Neural-network predictions (not simulated directly):

Bi2Pt8P [Amm2], (131) surface | ML-r2SCAN | surface formation energy 1.01 J/m2
melt-quenched amorphous Si31.4La5.1O49.5N14 | ML-r2SCAN (remark: a learned potential made the glass) | energy of formation -2.55 eV/atom
melt-quenched amorphous Si32.9Mg3.3O53.7N10.2 | ML-r²SCAN+rVV10 (remark: a learned potential made the glass) | density (d) 2.45 g/cc
Y2SiO5 [P21/c], Al substitutional on Si (AlSi) | ML-r²SCAN with HSE06 band edges (remark: further charges may be stable) | ε(0/-1) − E_v 1.15 eV
In5Si2Pt2Au [P21] | ML-r2SCAN | ħω_p 3.94 eV
Ge5HfN4 [Pmmm], (130) surface | ML-r2SCAN | work function Φ 4.38 eV
(010) HgMg2Te3 surface [Cc] | an ML model of the study of adsorption in HSE06 (starting from r²SCAN's structures) | O adsorption energy (HSE06) 1.03 eV
interface of SrSnO3 with NaSbO3 on NdScO3(001) | an ML model of a dielectric-dependent hybrid+SOC (remark: this method failed a lab check) | valence band step from NaSbO3 to SrSnO3 -0.08 eV
Fe(110)/TiS3 monolayer junction | ML-r²SCAN+rVV10 | work of adhesion W_adh for rigid separation 3.70 J/m2
(01-12) TaHfYO6 surface [P-3] | ML-r2SCAN | valence band maximum below the vacuum level 7.01 eV
interface of Ge with Zn0.5Mg0.5Se0.6875Te0.3125 on InP(001) | ML-HSE06+SOC (remark: this method failed a lab check) | valence band step from Zn0.5Mg0.5Se0.6875Te0.3125 to Ge 1.45 eV
Sc2Se3 [C2/m], Fe substitutional on Sc (FeSc) | ML-r²SCAN with HSE06 band edges (remark: further charges may be stable) | ε(0/-1) − E_v 0.77 eV
melt-quenched amorphous germanium-phosphorus-tellurium-selenium (13 at.% Ge, 13 at.% P, 4 at.% Te and 70 at.% Se) | ML-HSE06 (remark: a learned potential made the glass) | predicted band gap excluding tail states 2.17 eV
interface of Ba0.5Pb0.5HfO3 with KNbO3 on PbTiO3(001) | an ML model of a dielectric-dependent hybrid+SOC (remark: this method failed a lab check) | conduction band step from Ba0.5Pb0.5HfO3 to KNbO3 -1.65 eV
AgAlMo2O8 [C2/c] | ML-r²SCAN+U | electron effective mass m* 3.6 m_0
interface of In0.1875Al0.25Ga0.5625As with In0.0625Al0.4375Ga0.5As0.5P0.5 on Ge(110) | ML-HSE06+SOC (remark: this method failed a lab check) | conduction band step from In0.1875Al0.25Ga0.5625As to In0.0625Al0.4375Ga0.5As0.5P0.5 0.16 eV
In2Cu2O5 [Ima2], Cr substitutional on Cu (CrCu) | ML-r²SCAN with HSE06 band edges (remark: further charges may be stable) | ε(+1/0) − E_v 1.87 eV
melt-quenched amorphous Ti25B16O29.5N29.5 | ML-r²SCAN+rVV10 (remark: a learned potential made the glass) | formation energy E_f -2.06 eV/atom
CH2FeO3 [R-3] | ML-r²SCAN+U+rVV10 and HSE06 | clamped-ion dielectric permittivity ε(∞) 2.64
GaN–a-Nb0.8Mg0.2O1.89N0.21 interface | ML-r²SCAN with hybrid band edges (remark: a learned potential made the glass; this method failed a lab check) | conduction band step from GaN to Nb0.8Mg0.2O1.89N0.21 0.72 eV
melt-quenched amorphous Nb17.9Hf7.2Al6.3O68.6 | ML-r²SCAN+rVV10 (remark: a learned potential made the glass) | formation energy E_f -3.10 eV/atom
CeRb2Br4H2 [C2/m] | ML-r²SCAN+rVV10 | predicted bandgap 1.62 eV
Pd(111) on MgWO4(010) (wolframite structure) | ML-r²SCAN+rVV10 (remark: this method failed a lab check) | W_sep 0.83 J/m2
(11-24) ZnO surface [P63/mmc] | ML-r²SCAN+U | valence band maximum below the vacuum level 5.62 eV
Pt3BaSiP [Cmcm] | ML-r2SCAN | predicted bandgap 0.00 eV
Fe4V [Fmmm] | ML-r2SCAN | ħω_p 4.79 eV
SnSrSi3O9 [P-6c2], vanadium substitutional on Sn | ML-HSE06 (remark: further charges may be stable) | ε(0/-1) − E_v 3.40 eV
Ni3Hf3C3N10 [P-1] | ML-r²SCANh | clamped-ion dielectric permittivity ε(∞) 6.22
ZnRh2GeO4 [I-42d] | ML-HSE06 | predicted bandgap 0.05 eV
melt-quenched amorphous Si26.4La5.1Ta2.4O66.2 | ML-r2SCAN (remark: a learned potential made the glass) | energy of formation -3.04 eV/atom
(001) W2KO6F surface [C2] | ML-r²SCAN+rVV10 | valence band maximum below the vacuum level 7.58 eV
GaN–a-Zn0.8Si0.2O1.2 interface | ML-r²SCAN with hybrid band edges (remark: a learned potential made the glass; this method failed a lab check) | conduction band step from GaN to Zn0.8Si0.2O1.2 0.43 eV